Output of a DFT surrogate for possibly hypothetical materials

When AlₓGa₁₋ₓAs (x = 0.3125)/In₀.₆₈₇₅Al₀.₂₅Ga₀.₀₆₂₅As grown on InAs(001) is calculated with ML-HSE06 + spin-orbit coupling (remark: this method failed a lab check), the electron barrier from Al₀.₃₁₂₅Ga₀.₆₈₇₅As into In₀.₆₈₇₅Al₀.₂₅Ga₀.₀₆₂₅As is -0.2 eV.
When Hf₂V₃Mo₂₈W (space group Cmmm) is calculated with ML-r²SCAN, the ħω_p is 6.2 eV.
We ran an ML model of a dielectric-dependent hybrid + spin-orbit coupling on BiAlO₃/calcium stannate grown on KTa₀.₇₅Nb₀.₂₅O₃(001) (remark: this method failed a lab check) and found that its electron barrier from BiAlO₃ into CaSnO₃ is 0.8 eV.
When Zn10Si9Ni12Rh4 (space group P4/mmm) is calculated with ML-r²SCAN, the ΔHf is -0.4 eV/atom.
When BiMgAsS (space group P3m1) is calculated with ML-r²SCAN+rVV10, the shear modulus is 18 GPa.
When BaAu₃GaS₄ (space group I4₁/acd) is calculated with ML-r²SCAN, the shear modulus is 12 GPa.
We ran ML-r²SCAN+rVV10 on bilayer HfTiS4 (remark: this method failed a lab check) and found that its interlayer separation energy is 0.29 J m-2.
We ran ML-r²SCAN on the (101) surface of MgPt₇As₂ (space group I4/mmm) and found that its E_vac − EF is 4.9 eV.
When CuInAlTe₄ (space group P222₁) is calculated with ML-r²SCAN+rVV10, the estimated band-gap energy is 0.0 eV.
We ran ML-r²SCAN on amorphous 55.5Al₂O₃·26.4Ta₂O₅·18.2SiO₂ (remark: a learned potential made the glass) and found that its estimated band gap including tail states is 3.9 eV.
We ran ML-r²SCAN with HSE06 band edges on the ScRh–6H-SiC(0001̄) interface (remark: this method failed a lab check) and found that its Schottky barrier to the conduction band is 1.6 eV.
We ran ML-r²SCAN+rVV10 on the IrNiTe₅ homobilayer (remark: this method failed a lab check) and found that its interlayer separation energy is 0.64 J m-2.
We ran ML-r²SCAN+rVV10 on Cs₅Hf₃MgTiAg₃S₁₃ (space group P2₁/m) and found that its shear modulus is 20 GPa.
We ran ML-r²SCAN on the (001) surface of CoNiCu (space group P4/nmm) and found that its E_vac − EF is 4.6 eV.
When La₂CoTeO₆ (space group R3̄) is calculated with ML-r²SCAN+U and HSE06, the high-frequency dielectric constant is 4.7.
When the (101̄) surface of B₂Mo₂Pb₃S₈O₃ (space group P2₁/m) is calculated with ML-r²SCAN, the specific surface energy is 0.2 J m-2.
We ran ML-r²SCAN+rVV10 with HSE06 band edges on Sc on Ga's site in LaMg2MnGaP4 (space group P21/c) (remark: further charges may be stable) and found that its (-/0) level relative to the valence band maximum is 1.6 eV.
When Ba₃V₆O₁₇(O₂) (space group P1) is calculated with ML-r²SCANh, the ΔHf is -2.7 eV/atom.
We ran ML-r²SCAN+rVV10 with HSE06 band edges on TaIr₃(110) on lanthanum tantalate (011) (remark: this method failed a lab check) and found that its Schottky barrier to the conduction band is 1.3 eV.
When the (022̄1) surface of Sc₃Si₅Co (space group P3̄m1) is calculated with ML-r²SCAN, the specific surface energy is 1.3 J m-2.
We ran ML-HSE06 + spin-orbit coupling on InₓAl₁₋ₓP (x = 0.75)/AlₓGa₁₋ₓAs (x = 0.8125) grown on GaAs₀.₈₇₅Sb₀.₁₂₅(001) (remark: this method failed a lab check) and found that its electron barrier from In₀.₇₅Al₀.₂₅P into Al₀.₈₁₂₅Ga₀.₁₈₇₅As is 0.0 eV.
We ran ML-HSE06 on the (010) surface of BiNbO₄ (space group Pnc2) (from the bulk band edges) and found that its valence band maximum below the vacuum level is 7.5 eV.
When MgMo₃Se₄ (space group P1̄) is calculated with ML-r²SCAN+rVV10, the electron band mass is 1.1 m0.
We ran ML-r²SCAN on CaBe2MoS2O12 (space group P21) and found that its bulk modulus K is 51 GPa.